Surrogate-model predictions

{"compound": "monoclinic HfO2", "space_group": "P21/c", "system": "Mo on Hf's site next to S on O's site", "method": "estimated HSE", "remark": "shallow levels aren't counted", "transition level below conduction band (+8/+6) [eV]": 5.09}